Estimated by a model fitted to DFT

When Al (111)/C (001) (diamond structure) is calculated with estimated r²SCAN+rVV10 (remark: this method failed its lab check), the work of separation is 2.85 J/m2.

We ran estimated r²SCAN+rVV10 on Ir2Si (001)/Ba2NF (10-14) (remark: this method failed a lab check: work of separation) and found that its work of separation is 2.19 J/m2.

We ran estimated r²SCAN+rVV10 on I41/amd MoB(001) on I-42d ZnSiAs2(110) (remark: this method failed a lab check: work of separation) and found that its work of separation is 1.89 J/m2.

When Li2CeP2 (0001)/TlErS2 (0001) is calculated with estimated r²SCAN+rVV10, the work of separation is 0.43 J/m2.

When CoAl (110)/SrIn2P2 (0001) is calculated with estimated r²SCAN+rVV10 (remark: this method failed a lab check: work of separation), the work of separation is 2.26 J/m2.

We ran estimated r²SCAN+rVV10 on TaO2 (100)/NbRu (101) and found that its work of separation is 2.27 J/m2.

When LaGa2 (10-12)/LaMg (110) is calculated with estimated r²SCAN+rVV10, the work of separation is 1.97 J/m2.

When LuMg (111)/CeO2 (111) is calculated with estimated r²SCAN+rVV10 (remark: this method failed a lab check: work of separation), the work of separation is 2.47 J/m2.

When V3Si (110)/SnS2 (0001) is calculated with estimated r²SCAN+rVV10 (remark: this method failed a lab check: work of separation), the work of separation is 4.47 J/m2.

When PtGe2 (101)/tetragonal YSi2 (001) is calculated with estimated r²SCAN+rVV10, the work of separation is 2.02 J/m2.

When AlB2-type YSi2 (11-20)/Pd (111) is calculated with estimated r²SCAN+rVV10, the work of separation is 3.9 J/m2.

When Ti3Al (0001)/TaSi2 (0001) is calculated with estimated r²SCAN+rVV10, the work of separation is 4.96 J/m2.

When Si (110)/Ba2SnO4 (001) is calculated with estimated r²SCAN+rVV10, the work of separation is 1.12 J/m2.

When MoB (001)/BaS (100) is calculated with estimated r²SCAN+rVV10 (remark: this method failed a lab check: work of separation), the work of separation is 1.11 J/m2.

When BeTe (110)/RuGa2 (111) is calculated with estimated r²SCAN+rVV10, the work of separation is 0.82 J/m2.

When WB (001)/hexagonal C (0001) is calculated with estimated r²SCAN+rVV10, the work of separation is 0.49 J/m2.